ThCuPtGa2 (I-4m2) | ML-r2SCAN | formation energy with SOC -0.71 eV atom⁻¹
TiMo4Mg3 (I4/mcm) | ML-r2SCAN | atomization energy per atom 4.03 eV atom⁻¹
Ca17Mn12Bi4Rh2 (I-4m2) | ML-r2SCAN | reflectance (λ = 550 nm) 45.1 %
AlInCu2Hg4Te8 (I-42m) | ML-r2SCAN and PBEsol+U | integrated molar absorption coefficient of the strongest IR band 669 km/mol